* monoclinic La<sub>5</sub>As<sub>2</sub>O<sub>10</sub>Cl in C2/m: ML-DFT (r2SCAN) electron effective mass 1.27 m_0